ML-r2SCAN+rVV10 with HSE06 band edges predicts that Pnma PtSi(101) on Pnma GdGaO3(110) (remark: this method failed a lab check; 4f levels left out) has an electron injection barrier of 2.47 eV. ML-r2SCAN+rVV10 with HSE06 band edges gives a Cr5B3(112)/AlInAs2(100) [zincblende (110)] stack (remark: this method failed a lab check) an electron injection barrier of 0.51 eV. ML-r2SCAN+rVV10 with HSE06 band edges predicts that a TiAl(110)/KAgO(110) stack, coincidence cell 2 (remark: this method failed a lab check) has an electron injection barrier of 0.46 eV. ML-r2SCAN+rVV10 with HSE06 band edges gives a Pm(0001)/cubic La2O3(110) stack (remark: this method failed a lab check; 4f levels left out) an electron injection barrier of 0.72 eV. ML-r2SCAN+rVV10 with HSE06 band edges predicts that a PdHg(111)/InI(010) stack (remark: this method failed a lab check) has an electron injection barrier of 0.79 eV. ML-r2SCAN+rVV10 with HSE06 band edges gives a ZrSi2(010)/GdTaO4(001) stack (remark: this method failed a lab check; 4f levels left out) an electron injection barrier of 1.11 eV. ML-r2SCAN+rVV10 with HSE06 band edges gives a Mo2GaC(0001)/BAs(110) stack (remark: this method failed a lab check) an electron injection barrier of 1.21 eV. ML-r2SCAN+rVV10 with HSE06 band edges predicts that an Y4C5(010)/Ag2SiS3(001) stack (remark: this method failed a lab check) has an electron injection barrier of 0.61 eV. ML-r2SCAN+rVV10 with HSE06 band edges predicts that a VNi3(001)/AgAlSe2(103) stack (remark: this method failed a lab check) has an electron injection barrier of 0.89 eV. ML-r2SCAN+rVV10 with HSE06 band edges predicts that a CuAl(10-1)/Ba2PbO4(001) stack (remark: this method failed a lab check) has an electron injection barrier of -0.19 eV. ML-r2SCAN+rVV10 with HSE06 band edges predicts that Pnma NiSi(111) on P42/nmc ZrO2(001), fit 3 (remark: this method failed a lab check) has an electron injection barrier of 1.17 eV. ML-r2SCAN+rVV10 with HSE06 band edges gives an AuSn(10-10)/InGaAs2(001) [zincblende (100)] stack (remark: this method failed a lab check) an electron injection barrier of 0.18 eV.